Surrogate-model predictions

1. 4H-SiC (P63mc), nearest-neighbor pair of substitutional zinc on the carbon sublattice and palladium on the carbon site: ML-estimated HSE06 binding energy of the pair in charge state -1 1.3 eV
2. hexagonal La2O3, As_O-F_O complex: estimated HSE06 binding energy, neutral complex from neutral partners 2.74 eV
3. SiGe, ordered as zinc blende (the real alloy is random), nearest-neighbor pair of a lanthanum atom occupying a silicon site and indium at a silicon site: surrogate HSE06 stabilization energy of the pair in In_Si(-1) + La_Si(+1) + h⁺ → In_Si–La_Si(+1) 0.32 eV
4. ZrSiO4 (I41/amd), Sn on Zr's site next to a vacancy of Zr: surrogate HSE06 energy gain upon Sn_Zr(0) + v_Zr(0) → Sn_Zr–v_Zr(0) 0.06 eV
5. hexagonal GeO2, Ti_Ge-F_i complex: ML-predicted HSE06 energy gain upon Ti_Ge(0) + F_i(0) → Ti_Ge–F_i(0) 0.46 eV
6. wurtzite GaN, P on N's site next to Te on N's site: estimated HSE06 binding energy (positive if they attract) (Fermi level at the conduction band's bottom) 0.05 eV
7. diamond cubic Si, Na_i-Si_i complex: ML-HSE06 binding energy (positive if they attract) (Na_i(+1) + Si_i(0) → Na_i–Si_i(+1)) 0.56 eV
8. 2H-WSe2 (P63/mmc), F at an interstitial site with the C-on-Se substitution as its nearest neighbour: ML-predicted HSE06 pair binding energy (C_Se(-1) + F_i(-1) → C_Se–F_i(-2)) -0.18 eV